Surrogate-model predictions

crystal  functional  remark  work of separation [J/m^2]
BaSO4(100) with a Ce(001) overlayer  ML-r2SCAN+rVV10  this method failed a lab check: a work of adhesion's change between two substrates  0.89
ThO2(111) with a Ca(001) overlayer  ML-r2SCAN+rVV10  this method failed a lab check: a work of adhesion's change between two substrates  0.95
TaN(10-10) (P-62m)/HfSiS(001)  ML-r2SCAN+rVV10  -  1.84
LiB3O5(100)/Ag2MoO4(110)  ML-r2SCAN+rVV10  -  0.8
In(001)/CaF2(111)  ML-r2SCAN+rVV10  this method failed a lab check: work of separation  0.28
CoGe2(201)/Bi2Te3(0001)  ML-r2SCAN+rVV10  this method failed a lab check: work of separation  0.65
Al(001) on ZrSiO4(100) (zircon structure)  ML-r2SCAN+rVV10  this method failed a lab check: a work of adhesion's change between two substrates  1.02
Y2C3(100)/t-ZrO2(001)  ML-r2SCAN+rVV10  this method failed a lab check: work of separation  1.83
MnPt(101)/ThOSe(001)  ML-r2SCAN+rVV10  this method failed a lab check: work of separation  1.03
Ba4Sb2O(101)/Sc2S3(001)  ML-r2SCAN+rVV10  -  0.94
Mg(10-10)/Ti2GaC(10-10)  ML-r2SCAN+rVV10  -  1.65
I41md TaAs(001) on Fm-3m La(110)  ML-r2SCAN+rVV10  -  3.43
Ti3AlC(100)/Ca3PN(100)  ML-r2SCAN+rVV10  this method failed a lab check: work of separation  1.61
V2MoO8(010)/SnTe(110)  ML-r2SCAN+rVV10  -  0.96
Lu2Sn2O7(110)/cubic GeTe(110)  ML-r2SCAN+rVV10  -  0.66
I4/mmm VNi3(101) on I4/mcm Co2B(101)  ML-r2SCAN+rVV10  -  5.49